At the ML-r2SCAN level, a neutral N vacancy in LuZr2N3 (C2/m) (N-rich) shows a defect formation enthalpy ΔHf of 4.09 eV.
According to ML-r2SCAN, the (010) surface plane of Ti₃O₃N₂ (Cmc2₁, no. 36) has a γ_surf of 1.04 J/m^2.
At the ML-r²SCAN+rVV10 level, amorphous Te₀.₈₈P₀.₁₂OxNy (N/(N+O) = 0.43) (remark: a learned potential made the glass) shows a tensile modulus of 45.9 GPa.
At the ML-r2SCAN level, amorphous B₄₆N₅₄ (density 3.317 g/cm³) (remark: a learned potential made the glass) shows an εs of 8.2.
According to ML-r²SCAN+rVV10, Ag₃NbTe₄ (P4̄3m, no. 215) has a modulus of elasticity in shear of 11.7 GPa.
At the ML-r²SCAN+rVV10 level, YGe(001) [Cmcm] covered by BaMg₂Sb₂(0001) [P3̄m1], lattice match 3 (remark: this method failed a lab check) shows an interface separation energy of 1.16 J/m^2.
At the ML-HSE06 level, amorphous Si14Ge24Se62 (remark: a learned potential made the glass) shows a predicted Eg excluding tail states of 2.35 eV.
According to ML-r2SCAN, a gadolinium hexaboride contact on aluminum antimonide (110) has an interfacial energy of 1.00 J/m^2.
According to ML-r²SCAN, quasi-harmonic to first order, Ba3Sr4W3O19 (Amm2) has an αV/3 at room temperature (r2SCAN) of 13.5 ×10⁻⁶ K⁻¹.
According to ML-r²SCAN+rVV10, tantalum(110) in contact with sodium fluoride (110) (rock salt structure) (remark: this method failed a lab check) has a work of interfacial separation per unit area of 0.91 J/m^2.
According to ML-r2SCAN, MgBe₃Te₄ (P3m1, no. 156) has a bulk modulus of 51.7 GPa.
At the ML-r²SCAN+rVV10 level, amorphous Al₁₃Sb₁₉Se₆₈ (remark: a learned potential made the glass) shows an E_form of -0.33 eV atom⁻¹.
At the ML-PBEsol+U level, MgRu2S6 (P42/mnm) shows a high-frequency dielectric constant of 16.4.
According to ML-HSE06+SOC, the Cd₀.₄₃₇₅Mg₀.₅₆₂₅S₀.₄₃₇₅Te₀.₅₆₂₅–InAlSb (43.75% In) heterointerface grown on ZnTe(001) (remark: this method failed a lab check) has an Ev(Cd₀.₄₃₇₅Mg₀.₅₆₂₅S₀.₄₃₇₅Te₀.₅₆₂₅) - Ev(In₀.₄₃₇₅Al₀.₅₆₂₅Sb) of -1.34 eV.
According to ML-r²SCAN and HSE06, Sr₃Bi₂Al₂O₃ (P6₃, no. 173) has a static dielectric constant ε0 of 13.0.
According to ML-HSE06, a N-site vacancy (V_N) in MgZnSi₂N₄ (Pc, no. 7) (remark: further charges may be stable) has a (−1/0) level relative to the valence band maximum of 4.10 eV.